Approximate values: calculated results with some random noise added.

Approximate r2SCAN meta-GGA | Ag migration by the interstitial mechanism in InP (F-43m, zinc-blende, charge +1) | barrier to long-range migration in three dimensions | about 0.74 eV
Evaluating the dopant segregation energy (interface minus Si bulk) for a substitutional Sb impurity (Ge or Si site) at the Si0.75Ge0.25-on-Si(001) interface (1.69×10¹⁴/cm²) (remark: the alloy is an ordered stand-in) with approximate r2SCAN meta-GGA gives about 0.00 eV.
The [1 0 0] migration barrier that approximate r2SCAN meta-GGA assigns to Ti-vacancy-assisted migration of Ti-site Si in TiO2 (titanium dioxide) (I41/amd, #141, anatase, q = -4) is 1.82 eV.
Based on approximate r²SCAN with HSE06 band edges, the Schottky barrier Φp for Y5Ge3 on Si(001) is estimated at 1.0 eV.
Approximate HSE06 hybrid DFT puts the binding energy of the complex (neutral pair from neutral constituents, energy released on pairing) for Hf on Y's site next to Si on Y's site in cubic Y2O3 (Ia-3) at 1.04 eV.
For a system consisting of Pd-doped hcp-Co at 800 K, the approximate r2SCAN meta-GGA grain boundary segregation energy for the lowest-energy site is -0.6 eV.
The approximate r²SCAN+rVV10 with HSE06 band edges CBO (In2Se3-tet − WSe2) for In2Se3-tet on WSe2 is -0.3 eV.
The approximate r2SCAN meta-GGA number for the lowest energy found at a separation of 3.73 Å relative to the nearest-neighbor pair (charge state -3) of P substituting for N next to a vacancy on the Ga sublattice in wurtzite gallium nitride (remark: P_N–v_Ga can rearrange into a lower defect) is about 1.23 eV.
For reference, the approximate r2SCAN meta-GGA trap level Et − Ev (-1/-4) for a vacancy on the Zr sublattice in monoclinic zirconium dioxide (remark: the host may rearrange around v_Zr(-1); v_Zr can rearrange into a lower defect) is 1.3 eV.
Q: What is the approximate HSE06+SOC VBO (Si0.0625Ge0.9375 − Si0.875Sn0.125) for the interface of Si1−xGex (x = 0.9375) with Si1−xSnx (x = 0.125) grown on Si0.0625Ge0.9375(001)? A: about 0.57 eV.
Density functional theory with approximate r2SCAN meta-GGA puts the (0 0 1) in-plane migration barrier for Si-vacancy-assisted migration of Si-site Al in SiC (silicon carbide) (P63mc, #186, 4H, q = -2, unpaired electrons: 3) (remark: The lowest form has the vacancy as far from the guest as the definition allows, so they may repel, and be kept together only by the definition; If the spin changes on the way, to 1 unpaired electrons, the barrier in r2SCAN could be as low as 3.64 eV) at about 4.0 eV.
Approximate HSE06+SOC puts the VBO (In0.4375Ga0.5625P − AlAs) for the interface of InxGa1−xP (x = 0.4375) with AlAs grown on AlP0.875Sb0.125(001) at about 0.12 eV.
Estimated trap level Et − Ev (+1/0) for As on a lattice site next to Zn on a lattice site in diamond cubic silicon (approximate HSE06 hybrid DFT): about -0.13 eV.
With approximate HSE06 hybrid DFT, the binding energy of the complex (neutral pair from neutral constituents, energy released on pairing) for Cl substituting for O next to Si substituting for Zn in wurtzite zinc oxide is about -1.52 eV.
